crystal  symmetry  case  functional  remark  result
Al0.5625Ga0.4375As0.9375P0.0625/InGaAs (In content 68.75%) heterojunction on a (110) In0.25Ga0.75As substrate  -  -  ML-HSE06 + spin-orbit coupling  this method failed a lab check  ΔE_v (Al0.5625Ga0.4375As0.9375P0.0625 relative to In0.6875Ga0.3125As) -0.47 eV
trigonal In2Mg2Se5  P-3m1, trigonal  absolute temperature 300 K  ML-r2SCAN+rVV10  -  κ_lat without phonon-isotope scattering 3.4 W m⁻¹ K⁻¹
cubic zinc  Fm-3m, cubic  dilute solid solution of germanium  ML-r2SCAN  -  solution energy relative to the elemental solute 0.67 eV
β-Al1.25In0.25Ga0.5O3/β-AlIn0.25Ga0.75O3 on β-Ga2O3(010)  -  -  an ML model of a dielectric-dependent hybrid + spin-orbit coupling  this method failed a lab check  ΔE_c (β-AlIn0.25Ga0.75O3 relative to β-Al1.25In0.25Ga0.5O3) -0.13 eV
hexagonal cesium dithionate  P6_3mc, hexagonal  V_O^{0}, oxygen chemical potential at its upper limit  ML-r2SCAN  -  defect formation energy 2.62 eV
hexagonal Co11Ba  P6/mmm, hexagonal  (20-21) slab  ML-r2SCAN  -  vacuum work function 3.43 eV
Y11Pd10  I4/mmm  (213) surface  ML-r2SCAN  -  vacuum work function 3.07 eV
a-Se78Ge12Te10  -  -  ML-r2SCAN+D3  a learned potential made the glass  ΔE_f 0.00 eV per atom
orthorhombic PtTa2S5  Cmcm, orthorhombic  V_S^{0}, sulfur chemical potential at its upper limit  ML-r2SCAN+rVV10  -  defect formation energy 2.25 eV
triclinic Nb3Mn2Sc3B15  P-1, triclinic  -  ML-r2SCAN  -  formation energy per atom -0.79 eV per atom
monoclinic Yb2Sr4Br7Cl7  C2/c, monoclinic  -  ML-r2SCAN+rVV10  -  formation energy per atom -2.50 eV per atom
Mg30ZnCoO32  P4/mmm  -  ML-HSE06, on the structure from r2SCAN+U  -  optical permittivity ε_opt 3.04
tetragonal Mn4Y5Ca4SbTe14  I4/m, tetragonal  -  ML-r2SCAN+rVV10  -  predicted band gap 0.70 eV
tetragonal Ga2CO  I-42d, tetragonal  N_O  an ML model of the study of a defect (r2SCAN, against HSE06's band edges, with one trapped carrier's self-interaction removed)  further charges may be stable  defect formation energy (DFE) with E_F at the center of the band gap, under defect-favoring growth conditions 1.00 eV
trigonal GeO2(01-11)/Ca3SiO(100) heterointerface, fit 2  -  -  ML-r2SCAN+rVV10 with HSE06 band edges  -  ΔE_v (GeO2 relative to Ca3SiO) -4.84 eV
CuPd(110) on Mo-ended Mo3Si(110)  -  -  ML-r2SCAN+rVV10  this method failed a lab check  interfacial cleavage energy 4.19 J m⁻²
tetragonal Ga4Zn5Hg  P4/mmm, tetragonal  -  ML-r2SCAN  -  formation energy per atom 0.12 eV per atom
Ni2In/ZnO(10-10)  -  -  ML-r2SCAN with HSE06 band edges  this method failed a lab check  n-type barrier height 0.07 eV
a-Sb55Se45  -  -  ML-r2SCAN+rVV10  a learned potential made the glass  Young's modulus 23.2 GPa
a-SiO2-ZrO2-WO3 (39 mol% ZrO2 and 12 mol% WO3, balance SiO2)  -  -  ML-r2SCAN+rVV10  a learned potential made the glass  ρ 3.91 g/cc
Y2SiGeSeS  P1  -  ML-r2SCAN  -  free-carrier plasma frequency 2.08 eV
ScNi2/diamond(111)  -  -  ML-r2SCAN with HSE06 band edges  this method failed a lab check  n-type barrier height 4.06 eV
orthorhombic CoCa2O4  Pnma, orthorhombic  -  ML-r2SCAN  -  static ε_r 10.1
rhombohedral Sr7ZrB6O18  R-3, rhombohedral  Nb_Zr  ML-HSE06  further charges may be stable  ε(+/0) − E_v 3.15 eV